Estimates, from a fitted model

The ML-estimated heat of formation of Cu5Th is -0.15 eV per atom (room temperature).

The ML-estimated heat of formation of UTe2Cl2 is -1.23 eV per atom (room temperature).